formula & space group & functional & remark & result \\
\hline
Zr$_{34.5}$La$_{4.7}$O$_{30.4}$N$_{30.4}$ glass & - & ML-r2SCAN+rVV10 & a learned potential made the glass & Young's modulus of elasticity 137 GPa \\
orthorhombic BaYb$_{2}$Ti$_{9}$Se$_{16}$ & #58 & ML-r2SCAN+rVV10 & - & predicted E$_{g}$ 0.0 eV \\
Cs2Cd3Se4 & Pnma & ML-HSE06 & - & predicted E$_{g}$ 2.4 eV \\
tetragonal Pm$_{3}$Mn$_{2}$ (101) & #127 & ML-r²SCAN & - & work function Φ 3.0 eV \\
amorphous Ti47Sb34Y19 oxynitride with 20% N & - & an ML model of a learned potential & - & mass density ρ$_{m}$ 4.9 g/cm³ \\
tetragonal CsAu$_{2}$Si$_{2}$ (110) & #139 & ML-r²SCAN & - & work function Φ 3.1 eV \\
monoclinic Na$_{2}$SrCuV$_{2}$O$_{8}$ & #15 & ML-r²SCAN & - & compression modulus 74 GPa \\
orthorhombic Rb$_{2}$LiSrCl$_{5}$ & #36 & ML-HSE06 & - & predicted E$_{g}$ 6.4 eV \\